(101̄1)-oriented Y₃Ge₂ surface (R3̄) | ML-r²SCAN | vacuum work function: 3.3 eV